props['RbSc0.9Lu0.1Se2']['ML-estimated bandgap'] = '2.4 electron volts'

By comparison, the ML-estimated energy gap of Bi0.79Sb1.21Te2S (R-3m) is 0.31 electron-volts.

BaTl2Se2 is known to have a room-temperature ML-estimated band gap of 0.42 electron-volts.

Working with Er2Co3Si2? Remember its ML-estimated specific resistance is 64 μΩ cm.

As discussed, the ML-estimated bulk modulus of FeNiAu6 is 144 GPa.

The ML-estimated highest phonon frequency of In4CuBr6 takes the value 160 cm^-1.

Typical ML-estimated lattice thermal conductivity κ_L of La5(SiSb)2: 1.6 W/m·K

ML-estimated heat of formation [AuI3] = 0.11 eV per atom